Machine-learning estimates, not calculations

Within ML-HSE06, a single I atom replacing O directly beside a single C atom replacing O in wurtzite BeO (remark: shallow levels aren't counted) is found to have a transition level for 0/-1 relative to the VBM of 4.22 eV.